monoclinic BaSr2F8 (barium strontium fluoride) (Cm)
functional: ML-DFT-HSE06
predicted E_gap: 2.99 eV

ZrSiTe/1L-WS2 junction
functional: ML-r2SCAN+rVV10 with HSE06 band edges
remark: this method failed a lab check
ΦBn: 1.14 eV

orthorhombic Y6Hf4Sn6Te8Se15 (Pnma)
functional: ML-r2SCAN and r2SCAN+rVV10
optical dielectric constant: 10.9

R-3m Bi2Te2Se(0001) with a Pnma YF3(101) overlayer, lattice match 2
functional: ML-r2SCAN+rVV10 with HSE06 band edges
valence-band offset (YF3 minus Bi2Te2Se): -5.51 eV

Fm-3m BaF2(110) on I-42d ZnSnSb2(101), fit 3
functional: ML-r2SCAN+rVV10 with HSE06 band edges
valence-band offset (BaF2 minus ZnSnSb2): -5.20 eV

monoclinic SnNbO4 (tin niobium oxide) (Cm), H interstitial
functional: an ML model of the study of a defect (r2SCAN, against HSE06's band edges, with one trapped carrier's self-interaction removed)
remark: further charges may be stable
defect formation energy (DFE) with EF at the center of the band gap, under defect-favoring growth conditions: 0.55 eV

IrO2(110)/1L-MoSSe (S side down) junction
functional: ML-r2SCAN+rVV10
unrelaxed separation energy per unit area: 0.52 J/m²

monoclinic WTi2N3 (tungsten titanium nitride) (P21/m), (001) facet
functional: ML-DFT-r2SCAN
workfunction: 3.58 eV

trigonal AgH7C14N6 (P3m1)
functional: ML-r2SCAN+rVV10
electron effective mass: 2.63 m_0

PbTiO3/Ba0.5Pb0.5TiO3 on SrTiO3(001)
functional: an ML model of a dielectric-dependent hybrid + SOC
remark: this method failed a lab check
conduction-band offset (Ba0.5Pb0.5TiO3 minus PbTiO3): -0.08 eV

Tl2MnGeSe4 (I-42m), Mn and Ge on each other's sites, charge: 0
functional: ML-r2SCAN+rVV10
formation energy of a pair of neighbouring anti-site defects: 1.39 eV

amorphous Si55Zn32N13 oxide
functional: ML-DFT-r2SCAN
remark: a learned potential made the glass
total dielectric constant (electronic + ionic): 6.30